Estimates for ideal, clean interfaces

| compound | functional | remark | separation work [J/m2] |
|---|---|---|---|
| SiS2(010) with a CaO(100) overlayer | ML-predicted r2SCAN+rVV10 | - | 0.22 |
| Cd(0001) with a Zr2Ni(110) overlayer | ML-predicted r2SCAN+rVV10 | - | 2.44 |
| ZnTe(110) with a rhombohedral LaAlO3(10-14) overlayer | ML-predicted r2SCAN+rVV10 | - | 0.77 |
| LaB6(111) with a TiTe2(0001) overlayer | ML-predicted r2SCAN+rVV10 | - | 0.55 |
| ScNbO4(010) with a TaN(10-10) (P-62m) overlayer | ML-predicted r2SCAN+rVV10 | this method failed a lab check: work of separation | 2.73 |
| LaRu2(100) with a LaGa2(10-12) overlayer | ML-predicted r2SCAN+rVV10 | - | 2.61 |
| P63/mmc Os(10-11) on Fm-3m ScSb(100) | ML-predicted r2SCAN+rVV10 | - | 2.9 |
| Cu2ZnSiTe4(001) with a Ni3Sn4(001) overlayer | ML-predicted r2SCAN+rVV10 | this method failed a lab check: work of separation | 0.98 |
| PbSe(110) with a Pt2B(0001) overlayer | ML-predicted r2SCAN+rVV10 | this method failed a lab check: work of separation | 1.55 |
| Si(100) with a Zn(0001) overlayer | ML-predicted r2SCAN+rVV10 | this method failed a lab check: work of separation | 1.45 |
| CaF2(110) with a ZrRh3(100) overlayer | ML-predicted r2SCAN+rVV10 | this method failed a lab check: work of separation | 0.93 |
| BaAgSb(11-20) with a NaRhO2(10-14) overlayer | ML-predicted r2SCAN+rVV10 | - | 1.1 |
| AlF3(10-14) with a Nb2Se3(10-1) overlayer | ML-predicted r2SCAN+rVV10 | this method failed a lab check: work of separation | 0.33 |
| Pm-3n V3Si(100) on P63/mmc Co(10-11) | ML-predicted r2SCAN+rVV10 | - | 4.54 |
| OsAl2(001) with a RbSmSe2(10-14) overlayer | ML-predicted r2SCAN+rVV10 | - | 1.04 |
| PaAs2(001) with a Ru5Si3(100) overlayer | ML-predicted r2SCAN+rVV10 | - | 3.19 |
| CuAlS2(101) with an Ir2Si(001) overlayer | ML-predicted r2SCAN+rVV10 | this method failed a lab check: work of separation | 1.64 |
| P63/mmc Zr(10-11) on Pm-3m CsCl(110) | ML-predicted r2SCAN+rVV10 | this method failed a lab check: work of separation | 0.83 |
| BaMg2Bi2(10-11) with a hexagonal NbN(10-11) overlayer | ML-predicted r2SCAN+rVV10 | this method failed a lab check: work of separation | 1.6 |
| InVO4(010) with a Fe3Si(111) overlayer | ML-predicted r2SCAN+rVV10 | this method failed a lab check: work of separation | 2.23 |
| TmTl(110) with a ScAl3(100) overlayer | ML-predicted r2SCAN+rVV10 | - | 1.99 |
| YSe(100) with a V3B2(201) overlayer | ML-predicted r2SCAN+rVV10 | - | 2.04 |
| VRh3(110) with a Zr2Ni(110) overlayer | ML-predicted r2SCAN+rVV10 | - | 5.45 |
| Ta5B6(010) with a NiSi(011) overlayer | ML-predicted r2SCAN+rVV10 | - | 3.81 |
| AlAs(100) with a NiSb(10-11) overlayer | ML-predicted r2SCAN+rVV10 | this method failed a lab check: work of separation | 1.87 |
| ZnO(0001)B with a MgAl2Se4(0001) overlayer | ML-predicted r2SCAN+rVV10 | - | 0.4 |
| Ba2BiSbO6(10-14) with a TiAlN2(110) [rock salt (100)] overlayer | ML-predicted r2SCAN+rVV10 | this method failed a lab check: work of separation | 1.79 |
| MoO3(100) with a GeSe(001) overlayer | ML-predicted r2SCAN+rVV10 | - | 0.24 |
| hexagonal Co(0001) with a NbRh3(100) overlayer | ML-predicted r2SCAN+rVV10 | - | 4.85 |
| PdGa(100) with a Nb2Se(001) overlayer | ML-predicted r2SCAN+rVV10 | - | 1.42 |
| Cs(100) with a VTc(110) overlayer | ML-predicted r2SCAN+rVV10 | - | 1.1 |
| P63/mmc Ti2GaC(0001) on Im-3m Li(100) | ML-predicted r2SCAN+rVV10 | - | 1.94 |